Compound  Symmetry  Method  Electron density of states mass [m_e]
BeV2O6  Pbcn  ML-r²SCAN  5.5